Output of a DFT surrogate for real and hypothetical materials (not calculations):

With ML-r2SCAN + SOC, we obtain for sodium hydrogen fluoride (R-3m) a valence-band spin-splitting coefficient α of 0.000 eV Å.
With ML-r2SCAN + SOC, we obtain for Cs4TaP3Au4S12 (C2/m) a valence-band spin-splitting coefficient α of 0.000 eV Å.
With ML-r2SCAN + SOC, we obtain for La2Ag2O2SeS (P4mm) a valence-band spin-splitting coefficient α of 0.081 eV Å.
Calculations on Cs2NiSe2 (Immm) with ML-r2SCAN + SOC yield a valence-band spin-splitting coefficient α of 0.000 eV Å.
With ML-r2SCAN + SOC, we obtain for Mg2Ir3O8 (C2/m) a valence-band spin-splitting coefficient α of 0.000 eV Å.
With ML-r2SCAN + SOC, we obtain for SrSnTe4 (I213) a valence-band spin-splitting coefficient α of 0.439 eV Å.
Calculations on Cs2Ag14Zr3O14 (Immm) with ML-r2SCAN + SOC yield a valence-band spin-splitting coefficient α of 0.000 eV Å.
With ML-r2SCAN + SOC, we obtain for Ag2CrO4 (C2/m) a valence-band spin-splitting coefficient α of 0.000 eV Å.